Estimates from a network trained on simulations for real and hypothetical materials:

When NiLaIr metallic glass (atomic ratio Ni:La:Ir = 80:14:6) is calculated with ML-r2SCAN (remark: a learned potential made the glass), the formation energy E$_f$ is -0.06 eV per atom.

When the (100) surface of Ba4TeS3 [P213] is calculated with ML-r2SCAN+rVV10, the IP is 4.35 eV.